Machine-learning estimates for real and hypothetical materials.

| Crystal | Theory | Remark | Work of separation [J/m²] |
|---|---|---|---|
| Fe (110) bonded to SrHfO₃ (001) (orthorhombic perovskite type) | ML-r2SCAN+rVV10 | this method failed a lab check | 1.78 |
| CuPd (110) bonded to BeO (11−20) (wurtzite type) | ML-r2SCAN+rVV10 | this method failed a lab check | 0.85 |
| Pt (001) bonded to NbN (110) (rock salt type) | ML-r2SCAN+rVV10 | this method failed a lab check | 4.09 |
| Ir(111) on RuSi(110) (caesium chloride structure) | ML-r2SCAN+rVV10 | this method failed a lab check | 4.57 |
| Rh(111) on Ti-ended Ti2SC(0001) (211 MAX structure) | ML-r2SCAN+rVV10 | this method failed a lab check | 5.78 |
| Pt (001) bonded to MoSi₂ (101) (molybdenum disilicide type) | ML-r2SCAN+rVV10 | this method failed a lab check | 4.84 |
| Pt₃Sn (111) bonded to LaScO₃ (010) (orthorhombic perovskite type) | ML-r2SCAN+rVV10 | this method failed a lab check | 1.40 |
| K(110) on YF3(111) (β-YF3 structure) | ML-r2SCAN+rVV10 | this method failed a lab check | 0.42 |
| In (101) bonded to Hf-ended HfB₂ (0001) (aluminium diboride type) | ML-r2SCAN+rVV10 | this method failed a lab check | 3.05 |
| Cu (111) bonded to BaO-ended BaTiO₃ (001) (cubic perovskite type) | ML-r2SCAN+rVV10 | this method failed a lab check | 0.61 |
| Re (0001) bonded to HfO₂ (100) (polar orthorhombic hafnia structure) | ML-r2SCAN+rVV10 | this method failed a lab check | 1.76 |
| Os (0001) bonded to NaF (110) (rock salt type) | ML-r2SCAN+rVV10 | this method failed a lab check | 0.60 |
| Pd (111) bonded to BAs (110) (zinc blende type) | ML-r2SCAN+rVV10 | this method failed a lab check | 2.75 |
| La (111) bonded to TiO₂ (110) (rutile structure) | ML-r2SCAN+rVV10 | this method failed a lab check | 3.09 |
| Ir (111) bonded to Mo₂N (001) (anti-anatase type) | ML-r2SCAN+rVV10 | this method failed a lab check | 4.25 |
| CoAl (110) bonded to Pd₂Si (10−11) (Fe2P type) | ML-r2SCAN+rVV10 | this method failed a lab check | 2.97 |
| Bi (0001) bonded to Si₂N₂O (110) (sinoite type) | ML-r2SCAN+rVV10 | this method failed a lab check | 0.54 |
| Ni(001) on Ti5Si3(10−10) (Mn5Si3 structure) | ML-r2SCAN+rVV10 | this method failed a lab check | 4.78 |
| Zr (0001) bonded to MgF₂ (100) (rutile type) | ML-r2SCAN+rVV10 | this method failed a lab check | 0.91 |
| Re (0001) bonded to MgTiO₃ (0001) (ilmenite type) | ML-r2SCAN+rVV10 | this method failed a lab check | 1.00 |
| Re (0001) bonded to BaSO₄ (001) (baryte type) | ML-r2SCAN+rVV10 | this method failed a lab check | 0.59 |
| Cu(001) on Sr-ended SrZrO3(010) (orthorhombic perovskite structure) | ML-r2SCAN+rVV10 | this method failed a lab check | 1.00 |
| Ni(111) on WSi2(110) (molybdenum disilicide structure) | ML-r2SCAN+rVV10 | this method failed a lab check | 4.63 |
| Sb (0001) bonded to PtCoO₂ (11−20) (delafossite type) | ML-r2SCAN+rVV10 | this method failed a lab check | 1.12 |
| Ta (110) bonded to Pt₂Si (112) (ThH2 type) | ML-r2SCAN+rVV10 | this method failed a lab check | 4.42 |
| Be (0001) bonded to YF₃ (111) (β-YF3 type) | ML-r2SCAN+rVV10 | this method failed a lab check | 0.51 |
| Cr (110) bonded to Si₃N₄ (10−10) (α-silicon nitride structure) | ML-r2SCAN+rVV10 | this method failed a lab check | 3.23 |
| Ir(111) on Mo2C(101) (ζ-Fe2N structure) | ML-r2SCAN+rVV10 | this method failed a lab check | 4.45 |
| In (101) bonded to La₂SiO₅ (−101) (X1 oxyorthosilicate type) | ML-r2SCAN+rVV10 | this method failed a lab check | 0.61 |
| In (101) bonded to HfN (110) (rock salt type) | ML-r2SCAN+rVV10 | this method failed a lab check | 2.25 |
| Ni(001) on TaSi2(10−11) (C40 structure) | ML-r2SCAN+rVV10 | this method failed a lab check | 4.45 |
| Cu (001) bonded to SrF₂ (111) (fluorite type) | ML-r2SCAN+rVV10 | this method failed a lab check | 0.48 |